- Y₂C₃(100) (I4̄3d) with an Y₂SiO₅(201̄) (C2/c) overlayer: ML-r2SCAN+rVV10 (remark: this method failed a lab check) work of separation 1.44 J/m^2
- AlGaN₂(101̄0)/NiSb₂ interface: ML-r2SCAN with HSE06 band edges (remark: this method failed a lab check) Schottky barrier to the conduction band 1.90 eV